ML-r2SCAN+U+rVV10 gives a (1 1 0)-oriented Sr2H2O5 surface [Pna2_1, No. 33] an ionization potential of 4.55 eV. ML-r2SCAN+rVV10 predicts that a (1 0 0)-oriented scandium(III) telluride surface [Fddd, No. 70] has an ionization potential of 5.12 eV. ML-r2SCAN+rVV10 predicts that the (0001) surface of MnO2 [P-3m1] has an ionization potential of 8.45 eV. ML-r2SCAN meta-GGA predicts that the (010) surface of CeBeSc2N4 [Cmcm] has an ionization potential of 3.88 eV. ML-r2SCAN+rVV10 gives a (11-20)-oriented InKSbH surface [R3m, No. 160] an ionization potential of 4.14 eV. ML-r2SCAN meta-GGA predicts that the (010) surface of BaAl4O7 [Pmn21] has an ionization potential of 5.90 eV. ML-r2SCAN+U predicts that the (011) surface of Gd2FeTeO7 [Imma] has an ionization potential of 4.42 eV. ML-r2SCAN meta-GGA gives a (0 0 1)-oriented Lu2Ac2Si3Sb6S24 surface [P2_1, No. 4] an ionization potential of 6.07 eV. ML-r2SCAN+rVV10 predicts that a (1 1 1)-oriented PbK3Te3 surface [C2/c, No. 15] has an ionization potential of 3.82 eV. ML-r2SCAN+U+rVV10 gives the (11-1) surface of CuSiO3 [C2/m] an ionization potential of 7.04 eV. ML-r2SCAN+rVV10 predicts that the (001) surface of C14H8N2 [C2/c] has an ionization potential of 5.49 eV. ML-r2SCAN meta-GGA gives a (1 0 0)-oriented NbY2O5 surface [C2/m, No. 12] an ionization potential of 3.20 eV. ML-r2SCAN+rVV10 predicts that a (10-10)-oriented aluminum phosphide surface [P6_3mc, No. 186] has an ionization potential of 5.93 eV. ML-r2SCAN meta-GGA gives a (2 0 3)-oriented scandium oxyfluoride surface [Pca2_1, No. 29] an ionization potential of 7.17 eV. ML-r2SCAN+U predicts that a (1 1 -1)-oriented NiBi2O5 surface [P1, No. 1] has an ionization potential of 5.65 eV. ML-r2SCAN meta-GGA gives the (01-12) surface of ZrTa(PO4)3 [R-3] an ionization potential of 8.54 eV. ML-r2SCAN+rVV10 gives a (1 1 0)-oriented TmKBr4 surface [C2/c, No. 15] (remark: 4f levels left out) an ionization potential of 6.74 eV. ML-r2SCAN meta-GGA gives a (2 1 0)-oriented Ga2Ba3N4 surface [Pnna, No. 52] an ionization potential of 2.34 eV. ML-r2SCAN meta-GGA gives a (0001)-oriented thallium(I) sulfide surface [P-3m1, No. 164] an ionization potential of 3.89 eV. ML-r2SCAN+rVV10 gives a (1 0 0)-oriented TiBaLi2S4 surface [I-42m, No. 121] an ionization potential of 6.54 eV. ML-r2SCAN+rVV10 predicts that the (0001) surface of NaLiLu2Te4 [P-3m1] has an ionization potential of 3.47 eV. ML-r2SCAN meta-GGA predicts that a (1 1 2)-oriented RbLiSi2BiS5 surface [I-4m2, No. 119] has an ionization potential of 4.90 eV. ML-r2SCAN+rVV10 gives a (0 1 1)-oriented InVO4 surface [C2/c, No. 15] an ionization potential of 7.55 eV. ML-r2SCAN meta-GGA predicts that a (1 1 0)-oriented MgCu2SiSe2S2 surface [Pmn2_1, No. 31] has an ionization potential of 5.06 eV. ML-r2SCAN meta-GGA predicts that the (01-12) surface of TlLuS2 [R-3m] has an ionization potential of 5.26 eV. ML-r2SCAN meta-GGA predicts that the (210) surface of NaSrP [Pnma] has an ionization potential of 3.53 eV. ML-r2SCAN+rVV10 predicts that the (001) surface of MgCu2O2 [Pnma] has an ionization potential of 4.47 eV. ML-r2SCAN+rVV10 gives a (3 1 -1)-oriented Po2TiO6 surface [P2_1/c, No. 14] an ionization potential of 6.48 eV. ML-r2SCAN+rVV10 predicts that a (2 1 1)-oriented yttrium fluoride surface [Im-3, No. 204] has an ionization potential of 8.96 eV. ML-r2SCAN meta-GGA predicts that a (1 0 -2)-oriented C6H8N2O3S surface [P2_1/c, No. 14] has an ionization potential of 5.68 eV. ML-r2SCAN+rVV10 predicts that a (1 3 1)-oriented ZrCuRbS3 surface [Cmcm, No. 63] has an ionization potential of 4.33 eV. ML-GGA-PBEsol predicts that a (1 0 0)-oriented ZrBa2O4 surface [Fmm2, No. 42] has an ionization potential of 3.79 eV.